Estimates, from a fitted model

# ML-estimated Young's modulus [gigapascals]; ML-estimated thermal conductivity k [W/(m K)]
Li2Gd2Ti2Co2O11 | 197 2.25
AlRh2Te2 | 86 11.6
SrTiSeO6 | 127 3.30
In4Mg2K2As3P3 | 55 1.85
LaGe2 | 70 13.7
Be0.2Mg0.8O | 301 17.2
LiGaI4O12 | 51 1.12
Fe0.9Mn0.1B | 331 18.0
Ce4Tb3Ag3Te6S6 | 68 0.84
Ta5.96Ti2.04O0.02 | 137 15.8
Ba0.77Ca0.23Ge2 | 63 4.99
Hf0.31Zr0.69B2 [P6/mmm] | 527 107
FeSb2Pd6 | 107 13.2
MnFeB | 315 21.0
Zr0.76Ti0.24 [P63/mmc] | 95 16.4
Ga0.08In0.92LaOP | 97 2.98